Approximate values from a learned model for materials that may not exist (not calculations)

formula	space group	system	functional	remark	result
fluorite-type DyH2(111) grown on β-BaO2H2(011)	-	-	ML-r2SCAN+rVV10	this method failed a lab check	ideal work of separation (W_sep) 0.63 J m-2
LiAs2Se	Pbca, no. 61	phosphorus-for-selenium substitution (P_Se)	ML-DD-RSH-CAM	further charges may be stable	acceptor ionization energy (0/-) 0.54 eV
CsYTe2	R-3m	Y and Cs on each other's sites, charge: 0	ML-r2SCAN+rVV10	-	E_f (close antisite pair) 3.25 eV
melt-quenched amorphous silicon aluminum oxide (Si0.92Al0.08O1.96)	-	-	ML-r2SCAN	a learned potential made the glass	energy of formation -2.93 eV/atom